ML estimates for real and hypothetical materials

formula & symmetry & system & functional & median mean free path Λ of thermal energy carriers [nm] \\
\hline
PbMnZnMgSe$_{4}$ & I$\bar{4}$ & at T = 300 K & ML-r²SCAN+rVV10 & 8.7 \\
SrBVO$_{5}$ & P3$_{1}$21 & at T = 300 K & ML-DFT (r2SCAN) & 2.26 \\
VCoI4 & Pmma & at 300 K & ML-r²SCAN+U+rVV10 & 17.3 \\
ZrCs$_{2}$Te$_{3}$S$_{2}$ & C2/m & at T = 300 K & ML-r²SCAN+rVV10 & 10.0 \\
YCeBaO$_{6}$ & P$\bar{3}$1c & at T = 300 K & ML-DFT (r2SCAN) & 15.6 \\
CdZnS$_{2}$ & Pna2$_{1}$ & at T = 300 K & ML-DFT (r2SCAN) & 212 \\
SiF$_{4}$ & I4/mmm & at T = 300 K & ML-r²SCAN+rVV10 & 6.3 \\
MnNiGe$_{2}$O$_{6}$ & R3 & at T = 300 K & ML-r²SCAN+U & 66 \\
Rb2HfSeS2 & Cmcm & at 300 K & ML-r²SCAN+rVV10 & 3.7 \\
Al$_{2}$CaBa$_{2}$P$_{4}$ & C2/m & at T = 300 K & ML-r²SCAN+rVV10 & 33.7 \\
Th3Sb4 & I-43d & at 300 K & ML-r²SCAN+rVV10 & 30.4 \\
Ra$_{3}$SbN & P6$_{3}$/mmc & at T = 300 K & ML-r²SCAN+rVV10 & 7.9 \\